Properties predicted by machine learning for possibly hypothetical materials.

At the ML-r2SCAN+rVV10 with HSE06 band edges level, the cubic Ge(100)/pyrite-type PtAs2(100) heterointerface shows a hole barrier from the film into the substrate of 0.42 eV.

At the ML-r2SCAN+rVV10 with HSE06 band edges level, P-3m1 SnS2(0001) on I4/mmm Y2O2Te(103), fit 2 shows a hole barrier from the film into the substrate of -1.95 eV.

At the ML-r2SCAN+rVV10 with HSE06 band edges level, F-43m SiGe(110) on F-43m GaP(110), fit 2 shows a hole barrier from the film into the substrate of 0.81 eV.

At the ML-r2SCAN+rVV10 with HSE06 band edges level, the tetragonal LaOF(100)/cubic SrZrO3(110) heterointerface shows a hole barrier from the film into the substrate of -0.07 eV.